{"formula": "V in Al at 900 K", "xc": "ML-DFT-r2SCAN", "ΔG_seg at grain boundaries [eV]": -0.21}
{"formula": "NaPd3", "sg": "P63/mmc", "xc": "ML-DFT-r2SCAN", "free-carrier plasma frequency [eV]": 4.32}
{"formula": "InP/Zn0.625Hg0.375Se, coherently strained to (110)-oriented InAs0.3125P0.6875", "xc": "ML-HSE06+SOC", "remark": "this method failed a lab check", "ΔE_v (InP relative to Hg0.375Zn0.625Se) [eV]": 0.10}
{"formula": "BaGeP2(1 0 0)", "sg": "P41212", "xc": "ML-r2SCAN+rVV10", "ionization energy [eV]": 4.16}
{"formula": "MoSSe monolayer (S side down) on a VSe2 electrode", "xc": "ML-r2SCAN+rVV10 with HSE06 band edges", "remark": "this method failed a lab check", "E_c − E_F at the interface [eV]": 0.77}
{"formula": "ZrNCl monolayer on a Pt(100) electrode", "xc": "ML-r2SCAN+rVV10", "unrelaxed W_sep [J/m2]": 0.44}
{"formula": "MgHfTa2N4", "sg": "Pmma", "xc": "ML-DFT-r2SCAN", "ΔE_f [eV per atom]": -1.55}
{"formula": "La5NSe4(0 0 1)", "sg": "I4/m", "xc": "ML-DFT-r2SCAN", "work function Φ [eV]": 2.14}
{"formula": "Cd0.125Zn0.875Te/Al0.3125In0.6875As, coherently strained to (001)-oriented InP", "xc": "ML-HSE06+SOC", "remark": "this method failed a lab check", "ΔE_v (Zn0.875Cd0.125Te relative to In0.6875Al0.3125As) [eV]": 0.27}
{"formula": "cubic CoAl(110) on cubic TlBr(100)", "xc": "ML-r2SCAN+rVV10 with HSE06 band edges", "remark": "this method failed a lab check", "E_c − E_F at the interface [eV]": 0.72}
{"formula": "Sc9SnGe2N6", "sg": "P3m1", "xc": "ML-DFT-HSE06", "predicted band gap E_g [eV]": 0.00}
{"formula": "Pt", "sg": "Fm-3m", "case": "dilute solid solution of copper", "xc": "ML-DFT-r2SCAN", "solution enthalpy referenced to the pure solute element [eV]": -0.45}